Estimates, from a fitted model

# ML-estimated lattice constant a [nm]; ML-estimated rigidity modulus [gigapascals]; ML-estimated compression modulus [GPa]; ML-estimated mean atomic volume [Å³]; ML-estimated thermal expansion coefficient α [10⁻⁶/K]
Ga3GdK3B12S12I (space group P6322, No. 182) = 0.999 18.5 29.9 21.2 15.8
Nd2Zr1.89Ti0.11O7 (space group Fd-3m, No. 227) = 1.092 87 166 13.72 9.3
Cs6SnS4 (space group P63mc) = 1.112 6.5 15.6 38.8 29.8
IrZnF6 (space group R-3, No. 148) = 0.5017 17.4 25.8 12.76 19.4
Ba0.75Ca4.25P12Ir19 (space group P-62m) = 0.846 80 193 15.52 9.1
Na2CrSn2C6N12 (space group P-31m) = 0.686 23.6 45.4 13.73 16.0
Rb0.71Ni0.97V1.29F6 (space group Fd-3m, No. 227) = 0.905 30.4 61 13.50 14.3
Fe3YBa4O9 (space group Pm-3n, No. 223) = 0.5356 44.6 104 15.80 10.5
Si3Ag3Sn2Ga6 (space group I-43m) = 0.946 31.4 71 19.55 15.8
Mn0.98Fe1.5075Nd0.5025O4 (space group Fd-3m, No. 227) = 0.889 60 155 11.57 8.7
O2Cr3As3 (space group P-6m2, No. 187) = 0.3848 44.1 74 14.95 13.4
Cu0.552Zn0.048Bi0.2Pd0.2 (space group P63/mmc) = 0.695 33.9 111 15.38 16.5
Sr5Ta2.7Nb1.3O15 (space group P-3m1, No. 164) = 0.5659 65 128 13.38 10.1
BrClO4 (space group F-43m, No. 216) = 0.772 7.2 11.3 17.59 44.1
AgSi6S8 (space group R-3, No. 148) = 0.965 16.6 31.6 21.7 13.7
CeNiPd (space group P-62m) = 0.703 30.8 106 17.74 12.8
MoHfAs (space group P-62m, No. 189) = 0.741 104 186 16.75 8.2
NiCd3 (space group Pm-3m, No. 221) = 0.4222 29.4 85 17.78 19.9
TlCoDy4 (space group F-43m, No. 216) = 1.228 28.8 61 25.7 12.3
CaFe2As1.83P0.17 (space group I4/mmm, No. 139) = 0.3881 29.1 66 16.97 16.6
ErAl2Ge1.2Si0.8 (space group P-3m1, No. 164) = 0.4200 40.4 83 20.2 11.3
Fe1.81Rh0.19P (space group P-62m, No. 189) = 0.718 82 175 11.52 13.1
Ge0.95Mo0.05Sb2 (space group Pa-3, No. 205) = 0.815 25.7 50 26.4 13.4
TlTe2Mn (space group I-4m2, No. 119) = 0.4319 12.9 26.6 29.6 16.9
TiO1.9S0.1 (space group P42/mnm, No. 136) = 0.4640 94 195 10.89 8.8
SnAgLa (space group P-62m, No. 189) = 0.5159 35.1 64 26.1 14.9
Ce0.3Y0.7 (space group R-3m, No. 166) = 0.4320 17.9 33.6 33.7 8.6
Co4CaSrO8 (space group P-31m, No. 162) = 0.634 46.3 109 12.09 10.1
Ag9Be3Eu2P7 (space group P-6, No. 174) = 0.885 33.1 82 17.31 16.7
Pt2Nd2S7 (space group Fd-3m, No. 227) = 0.955 40.0 91 20.4 10.9
GdB3S (space group I4mm, No. 107) = 0.4526 97 144 12.17 7.9
CoLiP3O9 (space group P-6c2, No. 188) = 0.729 40.8 62 11.45 12.7